Output of a DFT surrogate for known or invented materials

Formula & Method & Remark & Electron barrier [eV] \\
\hline
BaGe on top of ZnO(000-1) & ML-r²SCAN with HSE06 band edges & this method failed a lab check & 0.08 \\
Ti3Pt on top of β-Ga2O3(100) & ML-r²SCAN with HSE06 band edges & this method failed a lab check & 0.08 \\